Machine-learning estimates, not calculations

- Pt₂Si(112) on top of SrNb₄O₆(001): ML-estimated r2SCAN+rVV10 ideal work of separation 1.88 J m-2
- LaNi₂(111) on top of Co₂AlSi₂(0001): ML-estimated r2SCAN+rVV10 ideal work of separation 2.82 J m-2
- Mn₂Au(110) on top of hexagonal CdS(0001)B: ML-estimated r2SCAN+rVV10 (remark: this method failed a lab check: work of separation) ideal work of separation 1.54 J m-2
- interface between Ce(001) and CdF₂(111): ML-estimated r2SCAN+rVV10 (remark: this method failed a lab check: a work of adhesion's change between two substrates) ideal work of separation 2.59 J m-2
- Pd₃S(001) on top of Ti₃AlC₂(0001): ML-estimated r2SCAN+rVV10 ideal work of separation 4.45 J m-2
- hexagonal CdS(112̄0) on top of Sr₃BiN(110): ML-estimated r2SCAN+rVV10 ideal work of separation 1.21 J m-2
- Im-3m Nb(100) on Fm-3m Pt(111): ML-estimated r2SCAN+rVV10 ideal work of separation 5.31 J m-2
- YAg(100) on top of cubic ZrO₂(111): ML-estimated r2SCAN+rVV10 (remark: this method failed a lab check: work of separation) ideal work of separation 1.86 J m-2
- MnGa(001) on top of SiGe(110): ML-estimated r2SCAN+rVV10 (remark: this method failed a lab check: work of separation) ideal work of separation 2.95 J m-2
- PrH₂(111) on top of Ca(110): ML-estimated r2SCAN+rVV10 ideal work of separation 0.92 J m-2
- SnS(100) on top of InGaO₃(0001): ML-estimated r2SCAN+rVV10 ideal work of separation 0.39 J m-2
- Imm2 Cu2GeTe3(121) on Fd-3m ZrMo2(111): ML-estimated r2SCAN+rVV10 ideal work of separation 3.31 J m-2
- Rh₂P(110) on top of SrNbO₃(010): ML-estimated r2SCAN+rVV10 ideal work of separation 2.14 J m-2
- ZnSe(110) on top of ThS₂(100): ML-estimated r2SCAN+rVV10 ideal work of separation 0.39 J m-2
- TiAl(110) on top of NdZn(100): ML-estimated r2SCAN+rVV10 ideal work of separation 2.6 J m-2
- CuAl₂(101) on top of Ge(100): ML-estimated r2SCAN+rVV10 (remark: this method failed a lab check: work of separation) ideal work of separation 1.73 J m-2
- Pm-3m FeNi3(111) on R-3m B13C2(01-12): ML-estimated r2SCAN+rVV10 ideal work of separation 3.97 J m-2
- P6/mmm Li3N(11-20) on R-3m CaGa2As2(10-14): ML-estimated r2SCAN+rVV10 ideal work of separation 1.38 J m-2
- interface between Ag(111) and K-terminated KMgF₃(001): ML-estimated r2SCAN+rVV10 (remark: this method failed a lab check: a work of adhesion's change between two substrates) ideal work of separation 0.28 J m-2
- Cmcm CrB(010) on Pm-3m PbTiO3(110): ML-estimated r2SCAN+rVV10 (remark: this method failed a lab check: work of separation) ideal work of separation 2.44 J m-2
- Ccce AuSn4(010) on Cmcm V2B3(010): ML-estimated r2SCAN+rVV10 ideal work of separation 3.09 J m-2
- Ag(111) on ZnF2(100) (rutile structure): ML-estimated r2SCAN+rVV10 (remark: this method has passed no lab check, and failed one on pairs that react) ideal work of separation 0.46 J m-2
- LaPt₂(100) on top of ZrH₂(101): ML-estimated r2SCAN+rVV10 ideal work of separation 2.16 J m-2
- Ti₅Si₃(101̄0) on top of AlNbO₄(110): ML-estimated r2SCAN+rVV10 (remark: this method failed a lab check: work of separation) ideal work of separation 2.54 J m-2
- P63/mmc La(0001) on I-42d CaGeN2(001): ML-estimated r2SCAN+rVV10 (remark: this method failed a lab check: work of separation) ideal work of separation 2.55 J m-2
- Li₂O(111) on top of Ge(110): ML-estimated r2SCAN+rVV10 ideal work of separation 0.35 J m-2
- IrO₂(101) on top of CrB₄(100): ML-estimated r2SCAN+rVV10 ideal work of separation 3.69 J m-2
- K₂S₃(010) on top of TlCl(100): ML-estimated r2SCAN+rVV10 ideal work of separation 0.54 J m-2
- ScNi₂(100) on top of YNi₂(100): ML-estimated r2SCAN+rVV10 ideal work of separation 4.34 J m-2
- R-3m Pt3Te4(0001) on Pm-3m ErMg(111): ML-estimated r2SCAN+rVV10 ideal work of separation 2.53 J m-2
- Pm-3m HfIr3(100) on P63/mmc Be(0001): ML-estimated r2SCAN+rVV10 ideal work of separation 5.36 J m-2
- Rb₂TeCl₆(100) on top of Cs₂PbCl₆(100): ML-estimated r2SCAN+rVV10 ideal work of separation 0.45 J m-2